P63/mmc MoTe2(0001) on P-4m2 CdZnTe2(112) [zincblende (110)] was studied in ML-r2SCAN+rVV10 with HSE06 band edges, where its valence-band edge of MoTe2 above that of CdZnTe2 equals 0.17 eV.

orthorhombic V2MoO8(010) covered by trigonal hafnium disulfide (0001) was studied in ML-r2SCAN+rVV10 with HSE06 band edges, where its valence-band edge of HfS2 above that of V2MoO8 equals 1.00 eV.

Within ML-r2SCAN+rVV10 with HSE06 band edges, P63/mmc MoTe2(0001) on Pmc21 ScAlN2(100) [wurtzite (11-20)] is found to have a valence-band edge of MoTe2 above that of ScAlN2 of 0.05 eV.

Within ML-r2SCAN+rVV10 with HSE06 band edges, cubic hafnium oxide (111) covered by cubic potassium oxide (111) is found to have a valence-band edge of K2O above that of HfO2 of 4.40 eV.

Within ML-r2SCAN+rVV10 with HSE06 band edges, rhombohedral alumina(01-12) covered by rhombohedral antimony telluride (0001), fit 3 is found to have a valence-band edge of Sb2Te3 above that of Al2O3 of 3.22 eV.

Within ML-r2SCAN+rVV10 with HSE06 band edges, orthorhombic strontium hydride (100) covered by trigonal germanium dioxide (10-11) is found to have a valence-band edge of GeO2 above that of SrH2 of -2.69 eV.

cubic rubidium iodide (110) covered by cubic aluminum phosphide (100) was studied in ML-r2SCAN+rVV10 with HSE06 band edges, where its valence-band edge of AlP above that of RbI equals 1.27 eV.

Within ML-r2SCAN+rVV10 with HSE06 band edges, rhombohedral RbLaO2(10-14) covered by cubic platinum diphosphide (110), fit 2 is found to have a valence-band edge of PtP2 above that of RbLaO2 of 1.37 eV.

Within ML-r2SCAN+rVV10 with HSE06 band edges, β-K2SO4(001) covered by zinc-blende zinc telluride (111)B, fit 2 is found to have a valence-band edge of ZnTe above that of K2SO4 of 3.09 eV.

orthorhombic silver thiophosphate (010) covered by fluorite-type mercuric fluoride (111) was studied in ML-r2SCAN+rVV10 with HSE06 band edges, where its valence-band edge of HgF2 above that of Ag3PS4 equals -2.09 eV.

Pm-3m KZnF3(100) on I4/mmm Ba2ZnN2(001) was studied in ML-r2SCAN+rVV10 with HSE06 band edges, where its valence-band edge of KZnF3 above that of Ba2ZnN2 equals -3.92 eV.

cubic gallium phosphide (110) covered by cubic carbon(110) was studied in ML-r2SCAN+rVV10 with HSE06 band edges, where its valence-band edge of C above that of GaP equals 0.12 eV.

Within ML-r2SCAN+rVV10 with HSE06 band edges, cubic Hg3S2Cl2(100) covered by rhombohedral ScAlCO(01-12) is found to have a valence-band edge of ScAlCO above that of Hg3S2Cl2 of 2.60 eV.

F-43m CdTe(110) on I4/mmm Ca4P2O(001) was studied in ML-r2SCAN+rVV10 with HSE06 band edges, where its valence-band edge of CdTe above that of Ca4P2O equals -0.04 eV.

hexagonal molybdenum ditelluride (0001) covered by monoclinic bismuth dioxide (111) was studied in ML-r2SCAN+rVV10 with HSE06 band edges, where its valence-band edge of BiO2 above that of MoTe2 equals -1.81 eV.

Within ML-r2SCAN+rVV10 with HSE06 band edges, trigonal silica(01-11) covered by scheelite calcium tungstate (001) is found to have a valence-band edge of CaWO4 above that of SiO2 of 0.19 eV.

Within ML-r2SCAN+rVV10 with HSE06 band edges, rhombohedral cadmium chloride (0001) covered by β-Mg2Si(111) is found to have a valence-band edge of Mg2Si above that of CdCl2 of 4.76 eV.

Fm-3m HgF2(111) on P63mc CdSe(0001)A was studied in ML-r2SCAN+rVV10 with HSE06 band edges, where its valence-band edge of HgF2 above that of CdSe equals -2.11 eV.

Within ML-r2SCAN+rVV10 with HSE06 band edges, cubic potassium bromide (100) covered by monoclinic titanium trisulfide (001) is found to have a valence-band edge of TiS3 above that of KBr of 0.82 eV.

P-3m1 CaMg2Bi2(0001) on P63mc ZnO(0001)A was studied in ML-r2SCAN+rVV10 with HSE06 band edges, where its valence-band edge of CaMg2Bi2 above that of ZnO equals 2.78 eV.

Fm-3m KCl(110) on I4/mmm Ba2SnO4(001) was studied in ML-r2SCAN+rVV10 with HSE06 band edges, where its valence-band edge of KCl above that of Ba2SnO4 equals -1.82 eV.

Within ML-r2SCAN+rVV10 with HSE06 band edges, rhombohedral barium titanate (11-20) covered by orthorhombic silver thioarsenate (110), fit 2 is found to have a valence-band edge of Ag3AsS4 above that of BaTiO3 of 1.40 eV.

Within ML-r2SCAN+rVV10 with HSE06 band edges, β-TeO3(0001) covered by orthorhombic calcium sulfate (100) is found to have a valence-band edge of CaSO4 above that of TeO3 of 0.61 eV.

tetragonal hafnium oxide (001) covered by monoclinic zinc metavanadate (201), fit 3 was studied in ML-r2SCAN+rVV10 with HSE06 band edges, where its valence-band edge of ZnV2O6 above that of HfO2 equals 0.09 eV.

Within ML-r2SCAN+rVV10 with HSE06 band edges, Fm-3m Na2S(110) on Fd-3m MgSc2S4(110), fit 2 is found to have a valence-band edge of Na2S above that of MgSc2S4 of 0.36 eV.

Within ML-r2SCAN+rVV10 with HSE06 band edges, trigonal platinum disulfide (0001) covered by rhombohedral RbPrSe2(0001) (remark: 4f levels left out) is found to have a valence-band edge of RbPrSe2 above that of PtS2 of 0.79 eV.

cubic rubidium chloride (100) covered by hexagonal zinc oxide (11-20) was studied in ML-r2SCAN+rVV10 with HSE06 band edges, where its valence-band edge of ZnO above that of RbCl equals 1.53 eV.

rhombohedral zinc metatitanate (0001) covered by rhombohedral bismuth telluride (0001) was studied in ML-r2SCAN+rVV10 with HSE06 band edges, where its valence-band edge of Bi2Te3 above that of ZnTiO3 equals 1.32 eV.

Within ML-r2SCAN+rVV10 with HSE06 band edges, M'-GdTaO4(001) covered by orthorhombic disilicon dinitride oxide (110) (remark: 4f levels left out) is found to have a valence-band edge of Si2N2O above that of GdTaO4 of 1.22 eV.

cubic germanium(111) covered by orthorhombic Ba2ZnBi2(110) was studied in ML-r2SCAN+rVV10 with HSE06 band edges, where its valence-band edge of Ba2ZnBi2 above that of Ge equals 0.12 eV.

orthorhombic silicon disulfide (010) covered by orthorhombic dicalcium stannide (001) was studied in ML-r2SCAN+rVV10 with HSE06 band edges, where its valence-band edge of Ca2Sn above that of SiS2 equals 3.56 eV.

Within ML-r2SCAN+rVV10 with HSE06 band edges, cubic hafnium oxide (111) covered by CsCl-type thallium chloride (100) is found to have a valence-band edge of TlCl above that of HfO2 of 2.54 eV.